Approximate values from a learned model for real and hypothetical materials:

formula & space group & case & functional & remark & result \\
\hline
YRh$_{2}$InGe & I4mm & - & ML-HSE06 & - & estimated band gap 0.00 eV \\
Rb2U2VS6 & C2/m & - & ML-r2SCAN+rVV10 & - & estimated band gap 0.00 eV \\
GaVO$_{4}$ & C2/m & - & ML-r²SCAN & - & shear modulus 66 GPa \\
Cs2ZrBr6 & Fm-3m & - & ML-r2SCAN+rVV10 & - & electron effective mass 2.31 m_e \\
Zn$_{2}$SnGeP$_{4}$ & I$\bar{4}$ & (100) surface plane & ML-RPBE & - & adsorption energy of H by RPBE -0.15 eV \\
K3AlAs2 & P21/c & (110) surface, from the bulk band edges & ML-r2SCAN+rVV10 & - & ionization potential 2.41 eV \\
ScSi (111)/C-type Pr$_{2}$O$_{3}$ (110), fit 2 & - & - & ML-r2SCAN+rVV10 with HSE06 band edges & this method failed a lab check; 4f levels left out & electron barrier 1.21 eV \\
ScTeSeS glass (atomic ratio Sc:Te:Se:S = 8:76:3:13) & - & - & ML-r2SCAN+rVV10 & a learned potential made the glass & Young's modulus 20.7 GPa \\
Na$_{3}$Mg$_{3}$Al$_{3}$ZnCd$_{2}$S$_{12}$ & P2$_{1}$ & - & ML-r2SCAN, without spin-orbit coupling, over all directions & - & electron effective mass 0.31 m_e \\
Mg$_{3}$AsN & Pm$\bar{3}$m & - & ML-HSE06 & - & electronic permittivity 8.4 \\
a-SiO$_{2}$/crystalline Zr$_{3}$Nb interface & - & - & ML-r²SCAN & a learned potential made the glass & unrelaxed work of separation 3.28 J/m² \\
C$_{13}$H$_{10}$N$_{2}$O$_{4}$ & P2$_{1}$ & - & ML-r2SCAN+rVV10 & - & hole mass 8.5 m_e \\